Values estimated by a neural network for real and hypothetical materials:

* CuAl2-structured ditantalum silicide (101)/platinum(001) interface: ML-r2SCAN+rVV10 (remark: this method failed a lab check) ideal work of separation (W_sep) 5.5 J/m^2
* ilmenite-structured magnesium titanate (10−14)/titanium nitride (001) interface: ML-r2SCAN+rVV10 (remark: this method failed a lab check) ideal work of separation (W_sep) 1.0 J/m^2
* Mg-terminated cubic perovskite-structured potassium magnesium fluoride (001)/yttrium(0001) interface: ML-r2SCAN+rVV10 (remark: this method failed a lab check) ideal work of separation (W_sep) 0.8 J/m^2
* rock salt-structured hafnium carbide (110)/lead(001) interface: ML-r2SCAN+rVV10 (remark: this method failed a lab check) ideal work of separation (W_sep) 2.2 J/m^2
* ζ-Fe2N-structured dimolybdenum carbide (111)/barium(110) interface: ML-r2SCAN+rVV10 (remark: this method failed a lab check) ideal work of separation (W_sep) 2.0 J/m^2
* silicon nitride (0001) (β-silicon nitride type)/bismuth(0001) interface: ML-r2SCAN+rVV10 (remark: this method failed a lab check) ideal work of separation (W_sep) 0.4 J/m^2
* Si-terminated caesium chloride-structured ruthenium monosilicide (111)/thallium(0001) interface: ML-r2SCAN+rVV10 (remark: this method failed a lab check) ideal work of separation (W_sep) 1.5 J/m^2
* MnP-structured nickel monosilicide (210)/vanadium(110) interface: ML-r2SCAN+rVV10 (remark: this method failed a lab check) ideal work of separation (W_sep) 4.3 J/m^2
* orthorhombic perovskite-structured calcium titanate (100)/potassium(110) interface: ML-r2SCAN+rVV10 (remark: this method failed a lab check) ideal work of separation (W_sep) 0.7 J/m^2
* cubic perovskite-structured strontium molybdate(IV) (110)/CuZn(110) interface: ML-r2SCAN+rVV10 (remark: this method failed a lab check) ideal work of separation (W_sep) 1.4 J/m^2
* rhombohedral MoB2-structured molybdenum diboride (01−12)/zinc(0001) interface: ML-r2SCAN+rVV10 (remark: this method failed a lab check) ideal work of separation (W_sep) 2.5 J/m^2
* Ti-terminated Mn5Si3-structured pentatitanium trisilicide (0001)/nickel(001) interface: ML-r2SCAN+rVV10 (remark: this method failed a lab check) ideal work of separation (W_sep) 4.5 J/m^2
* zinc blende-structured boron phosphide (110)/nickel(001) interface: ML-r2SCAN+rVV10 (remark: this method failed a lab check) ideal work of separation (W_sep) 3.4 J/m^2
* C40-structured tantalum disilicide (0001)/cadmium(0001) interface: ML-r2SCAN+rVV10 (remark: this method failed a lab check) ideal work of separation (W_sep) 1.8 J/m^2
* Mo-terminated A15-structured trimolybdenum silicide (110)/platinum(111) interface: ML-r2SCAN+rVV10 (remark: this method failed a lab check) ideal work of separation (W_sep) 5.2 J/m^2
* BaO-terminated cubic perovskite-structured barium titanate (001)/ruthenium(0001) interface: ML-r2SCAN+rVV10 (remark: this method failed a lab check) ideal work of separation (W_sep) 0.7 J/m^2